Surrogate-model predictions for known or invented materials:

[ML-r²SCAN] ScY2Hf6 (space group Pca21): incompressibility = 81 GPa
[ML-r²SCAN] Ba2In2O5 (space group C2/m): static dielectric constant ε0 = 16.6
[ML-r²SCAN] TiCoSi8Ni2W3 (space group Pm-3m): formation energy = -0.30 eV/atom
[ML-r²SCAN] CaBi2O4 (space group R-3m), Bi–Ca antisite pair, charge: 0: defect formation energy E_form of a closely spaced antisite pair = 0.96 eV